Output of a DFT surrogate for materials that may not exist (not first-principles results).

Crystal	Space group	Method	Elastic constant (C66) [GPa]
TiV2Pd	P42/mmc, tetragonal	ML-DFT (r2SCAN)	69.8
MnCu9Si2	P4/mmm, tetragonal	ML-DFT (r2SCAN)	83.9
FeCo2B3	Cmcm, orthorhombic	ML-DFT (r2SCAN)	165.6
Ta2AlGe3	Amm2	ML-DFT (r2SCAN)	146.8
HgVF5	C2/c, monoclinic	ML-r2SCAN+U	6.9
CoMg2PdS	P4/mmm, tetragonal	ML-DFT (r2SCAN)	37.3
HfCrSi	Pnma, orthorhombic	ML-DFT (r2SCAN)	136.8
Ti3Cd2O8	Pc, monoclinic	ML-DFT (r2SCAN)	62.3
Ti8RhPd3	P4/mmm, tetragonal	ML-DFT (r2SCAN)	63.5
V3Pd5	P4/mmm, tetragonal	ML-DFT (r2SCAN)	31.3
La2InBO8	C2/c	ML-DFT (r2SCAN)	35.3
LaAg8Zn4	I4/mmm, tetragonal	ML-DFT (r2SCAN)	17.9
ScPtIr2Si	P4/mmm, tetragonal	ML-DFT (r2SCAN)	122.3
Y4PtO3F9	Cmc21, orthorhombic	ML-DFT (r2SCAN)	43.7
Pd3Pt12Zr	P4/mmm, tetragonal	ML-DFT (r2SCAN)	91.8
Ag2Cr4O13	Pc, monoclinic	ML-DFT (r2SCAN)	11.9
Ta4Mn3Co	Pmmm, orthorhombic	ML-DFT (r2SCAN)	97.9
Tm12CuAs12Pt7	Cmcm	ML-DFT (r2SCAN)	50.8
Ca2CoSnO6	P4/mmm, tetragonal	ML-r2SCAN+U	82.0
YMnSbO	P4/nmm, tetragonal	ML-DFT (r2SCAN)	48.6
Ca8Bi3Sb3	C2, monoclinic	ML-r2SCAN+rVV10	18.7
YMgCu3	Cmcm, orthorhombic	ML-DFT (r2SCAN)	32.4
La2Fe2C3	C2/m, monoclinic	ML-DFT (r2SCAN)	53.2
Ce3P2	Pnma, orthorhombic	ML-DFT (r2SCAN)	44.1